Estimates, from a fitted model

The ML-estimated bandgap of Hf0.97Fe0.03S2 is 2.5 eV (room temperature).
Furthermore, Ti3Si0.23Ge0.77C2 exhibits an ML-estimated linear thermal expansion coefficient of 9 10⁻⁶/K.